Machine-learning estimates for materials that may not exist

Within ML-r2SCAN+rVV10, orthorhombic GdScO$_3$(001) covered by cubic RhSi(110), lattice match 2 (remark: this method failed a lab check) is found to have a work of separation of 1.9 J/m2.

PbFCl-type NdSF(001) covered by NaCl-type ThSe(100) was studied in ML-r2SCAN+rVV10 (remark: this method failed a lab check), where its work of separation equals 1.0 J/m2.

Within ML-r2SCAN+rVV10, rhombohedral SrUO$_4$(01-12) covered by orthorhombic PtGe(001) (remark: this method failed a lab check) is found to have a work of separation of 1.0 J/m2.

Pm-3m TiRu(110) on Pm-3m TmIn3(100) was studied in ML-r2SCAN+rVV10 (remark: this method failed a lab check), where its work of separation equals 3.0 J/m2.

monoclinic Al$_2$Ge$_2$O$_7$(100) covered by chalcopyrite MgGeP$_2$(100) was studied in ML-r2SCAN+rVV10 (remark: this method failed a lab check), where its work of separation equals 1.5 J/m2.

Within ML-r2SCAN+rVV10, B2 NdHg(110) covered by cubic TiN(100) (remark: this method failed a lab check) is found to have a work of separation of 1.5 J/m2.

orthorhombic Cs$_2$S$_3$(010) covered by monoclinic Y$_2$SiO$_5$(20-1) was studied in ML-r2SCAN+rVV10 (remark: this method failed a lab check), where its work of separation equals 0.6 J/m2.

Within ML-r2SCAN+rVV10, R-3m Ti5Al2C3(0001) on Cmce Ba2PdF6(100) (remark: this method failed a lab check) is found to have a work of separation of 3.4 J/m2.

tetragonal Sn(100) covered by tetragonal CoGa$_3$(100) was studied in ML-r2SCAN+rVV10 (remark: this method failed a lab check), where its work of separation equals 1.7 J/m2.

Within ML-r2SCAN+rVV10, rhombohedral CdBr$_2$(0001) covered by cubic YP(100) (remark: this method failed a lab check) is found to have a work of separation of 0.3 J/m2.

Within ML-r2SCAN+rVV10, orthorhombic MgB$_4$(100) covered by cubic LaB$_6$(111) (remark: this method failed a lab check) is found to have a work of separation of 1.3 J/m2.

trigonal Nd$_2$O$_2$Se(01-11) covered by tetragonal Nb$_3$B$_2$(110) was studied in ML-r2SCAN+rVV10 (remark: this method failed a lab check), where its work of separation equals 1.8 J/m2.